| Compound | Theory | Work per unit area to rigidly separate the interface [J/m2] |
|---|---|---|
| monolayer WS<sub>2</sub>/NiSi<sub>2</sub>(110) | ML-r2SCAN+rVV10 | 0.36 |
| monolayer SnSe<sub>2</sub>/Bi(01-12) | ML-r2SCAN+rVV10 | 0.41 |
| monolayer antimonene/Co(0001) | ML-r2SCAN+rVV10 | 1.45 |
| monolayer ZrNCl on Ag(111) | ML-r2SCAN+rVV10 | 0.42 |
| monolayer WSSe (S side down)/graphite | ML-r2SCAN+rVV10 | 0.33 |
| monolayer ZrSe<sub>2</sub>/In(101) | ML-r2SCAN+rVV10 | 0.55 |
| monolayer PdSe<sub>2</sub>/Ag(111) | ML-r2SCAN+rVV10 | 0.99 |
| monolayer InSe on CoSi2(110) | ML-r2SCAN+rVV10 | 0.61 |